Crystal  Space group  Method  Remark  Result
1L-WSSe (S side down) supported on NbN(100)  -  ML-r2SCAN+rVV10 with HSE06 band edges  this method failed a lab check  electron Schottky barrier 0.31 eV
(33-1)-oriented monoclinic ZrAlMnO5 surface  Cc  ML-r2SCAN+U+rVV10  -  E_surf 1.48 J m⁻²
orthorhombic CoLaO3  Pnma  ML-DFT (r2SCAN)  -  formation energy -2.53 eV/atom
monoclinic In5Tl15Li3CsP4  P2_1/m  ML-r2SCAN+U  -  predicted band gap 0.00 eV